Hf9V3Fe12Ge2W6 (space group P4/mmm); ML-r²SCAN; E_f: -0.12 eV/atom
NbCr2 on a SiGe(001) substrate; ML-r2SCAN with HSE06 band edges (remark: this method failed a lab check); ΦBn: 0.59 eV
melt-quenched amorphous Al0.56Si0.16B0.14Ba0.14O1.51; ML-r²SCAN (remark: a learned potential made the glass); ε(0): 7.6
SrTa2O6(100) [Pnma]/Sr2Si(001) [Pnma]; ML-r2SCAN+rVV10 (remark: this method failed a lab check); work of interfacial separation: 1.19 J m⁻²